Please note that all values here are machine-learned estimates of the indicated method's results, not actual calculations or measurements. Some random noise has been added.

Property: pairing energy (isolated neutral defects minus neutral pair, positive if bound); system: GaN (P63mc) containing an interstitial Hf atom and substitutional Pd on the Ga site as nearest neighbours; ML-predicted HSE06 value: about 4.4 eV.
For Be occupying one B site directly beside an interstitial Ni atom in cubic BN, the binding energy (drop in energy from two distant neutral defects to one neutral pair) expected from ML-predicted HSE06 is 5.4 eV.
For reference, the ML-predicted HSE06 complex binding energy (sum of the two neutral formation energies minus that of the neutral pair) for a single Ag interstitial and an interstitial O atom side by side in AlAs is about 0.7 eV.
Density functional theory with ML-predicted HSE06 puts the pair binding strength (energy by which the neutral pair lies below its separate neutral constituents) for the O interstitial paired with Nb on the Zr sublattice at nearest-neighbour distance in ZrO2 (P21/c) at 3.3 eV.
As for the Al_Si substitutional defect and a single Hf interstitial on neighbouring sites in SiC (F-43m), the binding energy (separated minus paired, all defects neutral) with ML-predicted HSE06 comes out at 3.2 eV.
Within ML-predicted HSE06, the binding energy (neutral pair relative to its separate neutral parts, positive if bound) for the centre in ZnO resulting from the capture of a single O interstitial by a vacancy on the Zn sublattice comes to 1.26 eV.
ML-predicted HSE06 | Au at an interstitial site and the H_i defect in adjacent positions in the HfSiO4 (I41/amd) lattice (remark: all defects neutral) | pair binding energy | about 3.5 eV
In this work, the pairing energy (isolated neutral defects minus neutral pair, positive if bound) for the nearest-neighbour configuration of the Sc_i defect and F substituting for O in rock-salt MgO at the ML-predicted HSE06 level is about 1.1 eV.
For the binding energy for a defect pair in bulk 2H-WSe2 with substitutional Te on the Se site next to the Hf interstitial (remark: all defects neutral), the ML-predicted HSE06 value is about 0.3 eV.
Using ML-predicted HSE06, we find that the binding energy (drop in energy from two distant neutral defects to one neutral pair) for the nearest-neighbour configuration of Re at a site normally held by Si and a vacant Si site in 4H-SiC is 1.9 eV.
For Ge occupying one Ga site and an interstitial Mo atom on neighbouring sites in GaSb (F-43m), the pair dissociation energy (energy needed to split the neutral pair into isolated neutral defects) at the ML-predicted HSE06 level of theory is 0.35 eV.
The ML-predicted HSE06 functional places the complex binding energy (sum of the two neutral formation energies minus that of the neutral pair) for one Au atom in an interstitial position next to an interstitial Ag atom in fluorite CaF2 at 3.9 eV.
